Properties predicted by machine learning for possibly hypothetical materials (not first-principles results)

formula; functional; ρ [g/cm^3]
glassy SiAlON (26.1 at.% Si, 9.6 at.% Al, 59.8 at.% O and 4.5 at.% N); an ML model of a learned potential; 2.39
glassy SiAlON (31.5 at.% Si, 6 at.% Al, 43.8 at.% O and 18.8 at.% N); an ML model of a learned potential; 2.59
glassy S-As (23 at.% As, balance S); an ML model of a learned potential; 2.53
glassy Se-As-Ga (30 at.% As and 11 at.% Ga, balance Se); an ML model of a learned potential; 4.39
amorphous Si66Pd34 oxynitride with 8% N; an ML model of a learned potential; 2.92
amorphous Ge16S27Se57; an ML model of a learned potential; 3.43
glassy silicon scandium oxide (Si0.96Sc0.04O1.98); an ML model of a learned potential; 2.21
glassy Te-Ge-La-Ga (24 at.% Ge, 15 at.% La and 5 at.% Ga, balance Te); an ML model of a learned potential; 5.46
glassy SiLaTiON (21.9 at.% Si, 12.3 at.% La, 3 at.% Ti, 52.2 at.% O and 10.7 at.% N); an ML model of a learned potential; 4.04
glassy SiTiON (26 at.% Si, 11.1 at.% Ti, 40.3 at.% O and 22.6 at.% N); an ML model of a learned potential; 3.00
glassy As-Se-Te-Ge (27 at.% Se, 26 at.% Te and 18 at.% Ge, balance As); an ML model of a learned potential; 4.69
glassy Se-Ga-Te-Ge (26 at.% Ga, 19 at.% Te and 16 at.% Ge, balance Se); an ML model of a learned potential; 4.78